As<sub>5</sub>InLaSc<sub>3</sub> (space group Cmmm) was studied in ML-r2SCAN, where its bulk modulus B equals 80 GPa.
Within ML-r2SCAN, Ac<sub>2</sub>Ge<sub>4</sub>Pd<sub>3</sub>Sn (space group I4mm) is found to have a bulk modulus B of 97 GPa.
Within ML-r2SCAN, La<sub>2</sub>SnZn (space group Pmma) is found to have a bulk modulus B of 50 GPa.
Within ML-r2SCAN+rVV10, CaCl<sub>2</sub>H<sub>10</sub>N<sub>2</sub>O<sub>4</sub>P<sub>3</sub> (space group P-1) is found to have a bulk modulus B of 20 GPa.
Within ML-r2SCAN, IrP<sub>2</sub>RuSc (space group I-4m2) is found to have a bulk modulus B of 205 GPa.
B<sub>12</sub>F<sub>12</sub>Rb<sub>2</sub> (space group R-3) was studied in ML-r2SCAN+rVV10, where its bulk modulus B equals 16 GPa.
GaCu4Sb5As5 (space group I4/mmm) was studied in ML-r2SCAN, where its bulk modulus B equals 74 GPa.
AuSr<sub>19</sub> (space group P4/mmm) was studied in ML-r2SCAN, where its bulk modulus B equals 12 GPa.